Estimates, from a fitted model

Columns: ML-estimated ΔH_f [eV per atom]; ML-estimated volume modulus [gigapascals]; ML-estimated hardness [HV]; ML-estimated Youngs modulus [GPa]
CoWC2S6 [#87]: -0.24, 26.9, 360, 44.5
InSb0.96N0.04 [#216]: -0.11, 48.9, 263, 54
Tb3Mo2: -0.02, 70, 266, 64
caesium cyanide (CsCN): -0.33, 14.3, 96, 13.5
Fe2WO4: -1.8, 151, 715, 133
AlRh3 [#127]: -0.52, 221, 320, 237
La3Al4: -0.48, 59, 401, 83
LuSe4Pd3: -0.8, 98, 267, 66